Machine-learning estimates, not calculations

According to ML-predicted HSE, the V_Hf–O_i pair in monoclinic HfO2 has a binding energy (positive if they attract) (v_Hf(0) + O_i(0) → v_Hf–O_i(0)) of 1.94 eV.

According to ML-predicted HSE, the Cu_Ga–Ga_i pair in beta-Ga2O3 (C2/m, No. 12) has a binding energy (positive if they attract) (Fermi level at mid-gap) of 3.25 eV.

At the surrogate HSE level, the As_O–La_Zn pair in zinc oxide ZnO shows a binding energy (positive if they attract) (As_O(+2) + La_Zn(+1) → As_O–La_Zn(+3)) of -0.3 eV.

According to estimated r²SCAN, Ni_i migration in gallium arsenide GaAs (q=+2) has a migration barrier of 0.62 eV.